Estimates, from a fitted model

For each compound: ML-estimated thermal expansion coefficient [ppm/K]; ML-estimated melting temperature T_m [kelvin]; ML-estimated bulk modulus [GPa]; ML-estimated enthalpy of formation [eV/atom]; ML-estimated rigidity [GPa]
OSi$_2$ 7.9 1300 66 -1.1 45.0
Co$_2$Mn$_{1.65}$Al$_{0.35}$ 10.3 1600 185 -0.19 101
K$_6$Si$_3$Ge$_2$O$_{13}$ 16.5 1300 48.4 -2.5 25.8
Ca8YNbSe9O30 15.4 1300 50.0 -2.2 25.9
Zr$_{0.08}$Hf$_{0.92}$C$_{0.94}$ 7.0 3900 241 -1.1 191
ZrW$_2$Se$_8$ 10.9 1100 23.4 -0.55 13.9
SrMg(CO$_3$)$_2$ 15.6 1300 83 -2.4 40.4
Mg$_2$Sn$_{0.95}$Ge$_{0.05}$ 16.4 1000 42.4 -0.26 32.4
Au$_{0.11}$Pd$_{0.89}$ 12.2 1700 190 -0.04 50
TiSiO$_4$ (titanium orthosilicate) 4.9 1700 173 -3.2 89
CsZn₄Sc₅Te₁₂ 15.7 1400 29.4 -1.1 18.7
Ce$_2$CrGe$_3$ 14.0 1500 81 -0.71 43.6
CeGeDy 11.6 1900 57 -0.77 33.9
Y$_4$N$_3$O$_4$ 10.1 2000 150 -2.8 72
Lu3FePt2O10 7.1 1800 196 -2.4 72
Nb$_{0.2}$Cr$_{0.8}$ 6.9 2000 222 0.02 89
La$_2$NiO$_{4.07}$S$_{0.08}$ [I4/mmm] 12.7 2100 134 -3.0 65
Sc$_5$P$_3$ 11.7 2200 99 -1.4 56
Mn$_3$AsC$_{0.1365}$N$_{0.7735}$ 15.7 1400 111 -0.35 65
Na$_2$V$_3$Cr$_2$F$_{23}$ 20.8 640 21.2 -2.9 14.4
Zn6MnO8 10.7 1600 169 -1.8 60
Hf$_{0.89}$Al$_{0.11}$N$_{1.15}$ [Fm$\bar{3}$m] 6.6 2800 245 -1.8 144
GaAg3 20.7 930 97 -0.05 25.2
GdZn6 17.4 1200 78 -0.31 49.5
Fe$_2$N$_{0.3816}$Br$_{0.2544}$O$_{0.204}$ 13.0 1300 125 -0.27 48.3
Ti$_3$Si$_2$Te$_6$O$_{28}$ 6.5 1200 69 -1.9 55
AlFe$_6$O 11.6 1600 149 -0.45 66
Ba$_2$MgO$_3$ 13.5 1800 81 -2.9 38.3
HfTiF6 -0.4 1600 60 -3.7 33.8
Y2MnO4 7.6 2200 143 -3.4 59
CdBr 38.0 700 21.2 -0.80 9.0
Rb$_{0.75}$K$_{0.25}$P$_{5.67}$ 23.3 690 15.0 -0.24 10.4